None of the values below was calculated or measured; each is a machine-learned estimate of what the named method would yield. Some random noise has been added.

This section concerns the Cr interstitial next to the P-on-B substitution in BN (F-43m), whose binding energy (separated minus paired, all defects neutral) in surrogate HSE06 is about 1.4 eV.
For the dopant segregation energy (positive if the dopant prefers the semiconductor interior to every interface site) for substitutional Se located at the Si(001)/amorphous ErLaO3 boundary (remark: an idealized interface; a learned potential made the glass), the surrogate r2SCAN value is -1.3 eV.
For reference, the surrogate r2SCAN segregation energy (negative when the best interface site is more stable than a site inside the semiconductor) for Pd at an interstitial site at the junction of CuSe2 and Si(001) (remark: an idealized interface) is about -0.7 eV.
For the energy of segregation (dopant at the optimal interface site minus dopant in the semiconductor) for an interface between Zr2Si (relaxed from COD 2310931) and Si(111) containing the Al_i defect (remark: an idealized interface), the surrogate r2SCAN value is -2.0 eV.
For the binding energy of Ge (Fd-3m) containing a substitutional Re atom and one Cl atom in an interstitial position as nearest neighbours (remark: all defects neutral), surrogate HSE06 yields 1.3 eV.
The association energy (energy released on pairing, with all species neutral) that surrogate HSE06 assigns to the nearest-neighbour pair of an interstitial Ni atom and an extra Mn atom between lattice sites in Sc2O3 (Ia-3) is about 0.9 eV.
For the nearest-neighbour configuration of one Ta atom in an interstitial position and one S atom in an interstitial position in Si, the surrogate HSE06 binding energy (separated minus paired, all defects neutral) is 1.0 eV.
With exchange and correlation described by surrogate HSE06, the pair dissociation energy (energy needed to split the neutral pair into isolated neutral defects) for the nearest-neighbour pair of W at an interstitial site and Te substituting for As in GaAs (F-43m) is 0.58 eV.
Within surrogate r2SCAN, the interfacial segregation energy for the Ta_i defect in the interfacial region of Be/Ge(111) (remark: an idealized interface) comes to -1.63 eV.
